Neural-network predictions for possibly hypothetical materials.

ML-r2SCAN+rVV10 run on a-Y26.7Hf15O34.4N23.9 (remark: a learned potential made the glass) finished: formation energy E_f = -2.91 eV/atom
ML-r2SCAN+rVV10 run on a-Zn24.3Ga11In5.3Si3.5O55.8 (remark: a learned potential made the glass) finished: formation energy E_f = -1.86 eV/atom
ML-r2SCAN+rVV10 run on amorphous Zn55Ga34B11 oxide (remark: a learned potential made the glass) finished: formation energy E_f = -1.85 eV/atom
ML-r2SCAN+rVV10 run on a-Ta14.9Hf12.9Pb4.5O67.6 (remark: a learned potential made the glass) finished: formation energy E_f = -3.16 eV/atom
ML-DFT-r2SCAN run on amorphous molybdenum-titanium-tantalum alloy (45 at.% Mo, 30 at.% Ti and 25 at.% Ta) (remark: a learned potential made the glass) finished: formation energy E_f = 0.16 eV/atom
ML-r2SCAN+rVV10 run on a-B25.1W9.3O65.6 (remark: a learned potential made the glass) finished: formation energy E_f = -2.37 eV/atom
ML-r2SCAN+rVV10 run on amorphous germanium-silicon-sulfur (33 at.% Ge, 38 at.% Si and 29 at.% S) (remark: a learned potential made the glass) finished: formation energy E_f = -0.11 eV/atom
ML-r2SCAN+rVV10 run on amorphous Si53P24La23 oxynitride with 37% N (remark: a learned potential made the glass) finished: formation energy E_f = -2.34 eV/atom
ML-r2SCAN+rVV10 run on a-Si22.7Zn5.3Te5.3In2.1O64.5 (remark: a learned potential made the glass) finished: formation energy E_f = -2.47 eV/atom
ML-r2SCAN+rVV10 run on a-C:H (30 at.% H, mass density 1.595 g cm⁻³) (remark: a learned potential made the glass) finished: formation energy E_f = 0.25 eV/atom
ML-DFT-r2SCAN run on amorphous cobalt-phosphorus-carbon alloy (68 at.% Co, 26 at.% P and 6 at.% C) (remark: a learned potential made the glass) finished: formation energy E_f = -0.12 eV/atom
ML-r2SCAN+rVV10 run on amorphous Ga43Al37Sn20 oxide (remark: a learned potential made the glass) finished: formation energy E_f = -2.36 eV/atom
ML-r2SCAN+rVV10 run on amorphous hafnium-nickel-nitrogen (56 at.% Hf, 9 at.% Ni and 35 at.% N, mass density 2.537 g cm⁻³) (remark: a learned potential made the glass) finished: formation energy E_f = -1.21 eV/atom
ML-r2SCAN+rVV10 run on amorphous Ge70Al30 oxide (remark: a learned potential made the glass) finished: formation energy E_f = -2.10 eV/atom
ML-r2SCAN+rVV10 run on amorphous tantalum-germanium-silicon-selenium (22 at.% Ta, 35 at.% Ge, 11 at.% Si and 32 at.% Se) (remark: a learned potential made the glass) finished: formation energy E_f = -0.27 eV/atom
ML-r2SCAN+rVV10 run on a-Al29.4Hf13.2O31N26.4 (remark: a learned potential made the glass) finished: formation energy E_f = -2.45 eV/atom
ML-r2SCAN+rVV10 run on a-W18.7Ta4.3Bi4.1O72.9 (remark: a learned potential made the glass) finished: formation energy E_f = -2.28 eV/atom
ML-r2SCAN+rVV10 run on a-In22.7W6.6Si5.6O65.1 (remark: a learned potential made the glass) finished: formation energy E_f = -2.11 eV/atom
ML-DFT-r2SCAN run on amorphous Fe69Co14Si17 (remark: a learned potential made the glass) finished: formation energy E_f = -0.05 eV/atom
ML-r2SCAN+rVV10 run on amorphous Si68Pd22B10 oxynitride with 8% N (remark: a learned potential made the glass) finished: formation energy E_f = -2.44 eV/atom
ML-DFT-r2SCAN run on amorphous iron-scandium-molybdenum alloy (78 at.% Fe, 15 at.% Sc and 7 at.% Mo) (remark: a learned potential made the glass) finished: formation energy E_f = 0.13 eV/atom
ML-r2SCAN+rVV10 run on a-Lu18.6Ti17.9O63.6 (remark: a learned potential made the glass) finished: formation energy E_f = -3.58 eV/atom
ML-r2SCAN+rVV10 run on a-Hf21Si9.3Ti3O66.7 (remark: a learned potential made the glass) finished: formation energy E_f = -3.45 eV/atom
ML-r2SCAN+rVV10 run on amorphous scandium-arsenic alloy (84 at.% Sc and 16 at.% As) (remark: a learned potential made the glass) finished: formation energy E_f = -0.40 eV/atom
ML-r2SCAN+rVV10 run on amorphous W78Ge17Zr5 oxide (remark: a learned potential made the glass) finished: formation energy E_f = -2.20 eV/atom
ML-r2SCAN+rVV10 run on amorphous Sn58In27Si15 oxide (remark: a learned potential made the glass) finished: formation energy E_f = -1.93 eV/atom
ML-r2SCAN+rVV10 run on amorphous tantalum-germanium-antimony-selenium (32 at.% Ta, 28 at.% Ge, 17 at.% Sb and 23 at.% Se) (remark: a learned potential made the glass) finished: formation energy E_f = -0.21 eV/atom
ML-r2SCAN+rVV10 run on a-Al36.7Pb4.1O59.2 (remark: a learned potential made the glass) finished: formation energy E_f = -3.08 eV/atom
ML-r2SCAN+rVV10 run on a-Ga12.7Zn11.8In8.6Sn7.8O59.2 (remark: a learned potential made the glass) finished: formation energy E_f = -1.80 eV/atom
ML-r2SCAN+rVV10 run on a-Si24.8B8.8Mg1.8O64.6 (remark: a learned potential made the glass) finished: formation energy E_f = -2.86 eV/atom
ML-r2SCAN+rVV10 run on amorphous Si53Te29Se18 (remark: a learned potential made the glass) finished: formation energy E_f = -0.03 eV/atom
ML-r2SCAN+rVV10 run on a-Ba24.2La14.3B6.3O55.2 (remark: a learned potential made the glass) finished: formation energy E_f = -3.16 eV/atom